Learned estimates of DFT results for possibly hypothetical materials (not calculations).

Formula	Symmetry	System	Method	Result
LaTiO2P	I212121	-	ML-hybrid DFT (HSE06)	predicted band gap 0.66 eV
Zn2BeMn3Ca3Te9	P21/c	(10-1)-oriented surface	ML-DFT (r2SCAN)	ionization potential 4.92 eV